Values estimated by a neural network for known or invented materials

Formula & Space group & System & Functional & Remark & Result \\
\hline
glassy Ge44In21S16Te19 & - & - & ML-r2SCAN+rVV10 & a learned potential made the glass & mass density ρm 5.3 g/cc \\
Ca3MgBa2(CO3)6 & P-3 & - & ML-HSE06 & - & predicted Eg 6.8 eV \\
SnTi3O & R3 & (0001) facet & ML-r2SCAN+rVV10 & - & surface energy per unit area 1.6 J m⁻² \\
Zr3Mn8Si & P3m1 & (11-20) surface & ML-r2SCAN & - & surface energy per unit area 1.8 J m⁻² \\
ErLiSb2 & P-31m & - & ML-r2SCAN & - & bulk resistivity at room temperature 36 μΩ-cm \\
amorphous ZrO2 with a Tl3Ca metal gate & - & - & ML-r2SCAN & a learned potential made the glass & work of separation with slabs frozen at the interface geometry 1.6 J m⁻² \\
YIr/AlGaN2(10-10) interface & - & - & ML-r2SCAN & - & interfacial energy per unit area (γ_int) 0.2 J m⁻² \\
PrB6(111) covered by α-W(110) & - & - & ML-r2SCAN+rVV10 & this method failed a lab check & W_sep 3.5 J m⁻² \\
glassy Sb36Ag21S43 & - & - & ML-r2SCAN & a learned potential made the glass & static dielectric constant ε0 23 \\
InBeSi & P63/mmc & (11-24) surface & ML-r2SCAN & - & surface energy per unit area 0.6 J m⁻² \\
Pt2Bi & Fd-3m & - & ML-r2SCAN & - & unscreened plasma frequency 4.0 eV \\
ordered In0.875Ga0.125As & F-43m & neutral Ga vacancy, Ga-rich & ML-r2SCAN+rVV10 & - & defect formation enthalpy ΔHf 3.6 eV \\
SrTiSi3O9 & Pmma & - & ML-r2SCAN, quasi-harmonic to first order & - & average linear CTE at room temperature (r2SCAN) 4 ×10⁻⁶ K⁻¹ \\
amorphous SiO2/HfO2 with an oxide layer of 50% Na and 50% Al & - & - & ML-r2SCAN & a learned potential made the glass; this method failed a lab check; the HfO2 is largely crystalline & threshold voltage shift -0.86 V \\
Cu4Zn3 & I4/mmm & - & ML-r2SCAN & - & predicted Eg 0.0 eV \\
Ca2In2O5 & P2221 & - & ML-r2SCAN+rVV10 & - & bulk modulus B 132 GPa \\
largely disordered Tl3Hf on amorphous ZrO2 with 2 O/nm² between them & - & - & ML-r2SCAN & a learned potential made the glass; this method failed a lab check & effective work function (EWF) 3.7 eV \\
monolayer BiOCl/NiSi2(111) interface & - & - & ML-r2SCAN+rVV10 & - & unrelaxed interfacial cleavage energy 0.3 J m⁻² \\
glassy Si10S60Sb30 & - & - & ML-r2SCAN+rVV10 & a learned potential made the glass & mass density ρm 3.5 g/cc \\
CaZrO3 & Pnma & (100) surface & ML-r2SCAN & - & ionization energy 6.3 eV \\
junction between Hg0.4375Mg0.5625Te and In0.75Ga0.25Sb, (001) orientation, at the in-plane lattice constant of GaAs & - & - & ML-HSE06 + SOC & this method failed a lab check & conduction band offset Ec(second layer) − Ec(first layer) -0.1 eV \\
C6H6BrO8SmS & P-1 & - & ML-HSE06 & 4f levels left out & predicted Eg 4.2 eV \\
BaPdThTe3 & Cmcm & Ba vacancy, in the growth that favours it most & ML-r2SCAN+rVV10 with HSE06 band edges & further charges may be stable & defect formation energy with EF halfway between the VBM and CBM 0.6 eV \\
HfRu/Ga2AsP(110) interface & - & - & ML-r2SCAN with HSE06 band edges & this method failed a lab check & electron Schottky barrier 0.9 eV \\